In place of calculations or measurements, all entries below give a machine-learned model's estimate of what the named method would yield. Some random noise has been added.

Entry for the F_i defect and the S_O substitutional defect on neighbouring sites in rock-salt MgO: ML-predicted HSE06 neutral binding energy (referenced to the two isolated neutral defects, positive if pairing is favoured) = 0.8 eV.
The short answer is that the ML-predicted HSE06 binding energy (separated minus paired, all defects neutral) for a pair of adjacent defects in SnO2 comprising B substituting for Sn and an extra F atom between lattice sites is about 1.38 eV.
What does ML-predicted HSE06 give for the binding energy (energy released when two neutral defects form a neutral pair) of a single O vacancy paired with Cl on the O sublattice at nearest-neighbour distance in SrTiO3 (I4/mcm)? 0.1 eV.
The ML-predicted HSE06 result for the binding energy (energy released when two neutral defects form a neutral pair) of one W atom in an interstitial position immediately neighbouring a single Li interstitial in 4H-SiC is 1.0 eV.
Using ML-predicted HSE06, we find that the binding energy for the nearest-neighbour configuration of the Ti interstitial and substitutional Si on the Ga site in GaP (remark: all defects neutral) is 0.4 eV.
The complex binding energy (sum of the two neutral formation energies minus that of the neutral pair) that ML-predicted HSE06 assigns to Bi on the N sublattice as a nearest neighbour of As at a site normally held by B in cubic BN is -1.9 eV.
Density functional theory with ML-predicted HSE06 puts the defect-defect binding energy for the first-neighbour pair formed by an adsorbed Ti atom and substitutional Ag on the W site in monolayer WS2 (remark: all defects neutral) at 6.25 eV.
For Li at an interstitial site adjacent to the Li_Zn substitutional defect in zinc-blende ZnS (remark: all defects neutral), we find the ML-predicted HSE06 pairwise binding energy to be about 3.88 eV.
Within ML-predicted HSE06, the neutral-pair binding energy for the nearest-neighbour pair of an extra Co atom between lattice sites and the Ag-on-In substitution in In2O3 (Ia-3) comes to about 3.1 eV.
